- Br6H8N2Se: ML-estimated refractive index ~ 1.95

Reminder to self: ML-estimated volume per atom of Fe17La2 = 14.64 Å³.

Specification: ML-estimated highest zone-center phonon frequency of K2La2N4Pd, 26.6 THz

The standard ML-estimated Young's modulus of Ca3.61Gd0.39Bi3 [I-43d, cubic] is 52 GPa.